ML-r2SCAN gives SbBSeS3 [P-1] a clamped-ion permittivity ε_∞ computed with the r2SCAN functional of 6.7. ML-r2SCAN and r2SCAN+rVV10 predicts that NiAs2Se6 [C2] has an electronic dielectric constant of 17. ML-r2SCAN predicts that NbTiLaO6 [C2] has an electronic dielectric constant of 4.7. ML-HSE06 gives Sc7CuO12 [R-3] an electronic dielectric constant of 4.6. ML-HSE06 predicts that Ba3PoPtF14 [P-31c] has an electronic dielectric constant of 2.5. ML-HSE06 predicts that Na14Sr2TaMn3O15 [P-1] has an electronic dielectric constant of 3.1. ML-HSE06 predicts that MoMg2SrN4 [Pmn21] has an electronic dielectric constant of 4.7. ML-r2SCAN predicts that GaHg2Te3Cl [Cm] has a clamped-ion permittivity ε_∞ computed with the r2SCAN functional of 8. ML-r2SCAN gives TaScCa2O6 [R3] an electronic dielectric constant of 4.1. ML-r2SCAN and HSE06 gives SnAgP2O7 [C2] an electronic dielectric constant of 3.4. ML-r2SCAN gives ZnCaSr7Ba23O32 [P1] an electronic dielectric constant of 3.8. ML-PBEsol+U, on the structure from r2SCAN+U gives Zr2Ti2CrO8 [P1] an electronic dielectric constant of 7.2.